Estimates, from a fitted model

Columns: ML-estimated elastic modulus E [GPa]; ML-estimated bulk modulus [GPa]; ML-estimated melting point [kelvins]
LaB₂N₂ 238, 140, 2200
Ni₂Co₁₇ 218, 180, 1700
Hf2V8P9N 259, 170, 1900
C₆HfNb₅ 485, 290, 3600
Ti3Si0.94Ge0.06C2 337, 180, 2500
Mg2.99Ti0.01P1.2As0.8 81, 56, 1600
CuCaS 100, 67, 1500
GaTl₃N 41.3, 42, 580
SrB₂ (strontium diboride) (space group #227) 185, 110, 2100
Al₂Co₃Ge₃ 194, 150, 1300
Bi0.46Sb1.54Te3 49.2, 39, 860
B₄Si 318, 170, 1900
MoZrHfC₃ 430, 260, 3100
Fe0.2S0.8 (space group Fm-3m) 73, 41, 800
Pd₃Sn₄ 103, 100, 1100
Ir₂SiB₄ 279, 270, 1700
VMnTaNbHfC₅ 402, 270, 2600
Ho0.95Dy0.05 65, 42, 1600
Hf₀.₁₇La₀.₈₃ (space group #194) 44.5, 32, 1200
Ta1.3Ti6.7O0.02 118, 110, 1700
Ti₀.₀₂Ta₀.₉₈C₀.₉₉₄ 511, 350, 4000
ZrSiS₄ 62, 45, 1500
Mn₀.₈₅Fe₀.₁₅ 176, 110, 1400
Cr₇Ga₃ 212, 150, 1600